Estimates, from a fitted model

For each compound: ML-estimated ion-clamped dielectric constant; ML-estimated enthalpy of formation [eV per atom]; ML-estimated total thermal conductivity [W/(m K)]
BBr₂.₈I₀.₂ = 3.34 -0.55 1.30
SrFe₄P₁₂ = 19.4 -0.53 9.0
CeS₁.₉₅Te₀.₀₅ (Pnma, no. 62) = 7.9 -2.09 1.68
Cs₂NaTe₄ = 6.7 -0.85 0.427
KInO₂ = 3.53 -1.87 5.9
Te₀.₀₅PtS₁.₉₅ (P3̄m1, no. 164) = 16.0 -0.35 35.4
VNiO₄ = 5.2 -1.84 4.65
P₃O₅ = 2.64 -1.98 4.49
Ba₃CaTi₄O₁₂ (Im3̄, no. 204) = 5.4 -3.45 2.73
MnBi₀.₁Sb₁.₉Te₄ = 30.2 -0.25 1.14
La₀.₀₄Ce₀.₉₆Fe₄P₁₂ = 22.2 -0.64 13.7
Mn2SnSe4 = 9.0 -0.67 1.67
SrPt₂O₅ = 5.7 -1.33 7.2
EuDy2Be2Sb4 = 13.2 -0.80 1.94
Cd₀.₈₅Zn₀.₁₅O = 5.1 -1.39 4.08
CoCl3 = 4.42 -0.87 1.89